# Learned estimates of DFT results (not calculations)

We ran ML-HSE06 on cubic gallium scandium platinum germanide GaScPtGe [F-43m, No. 216] and found that its predicted band-gap energy is 0.0 eV.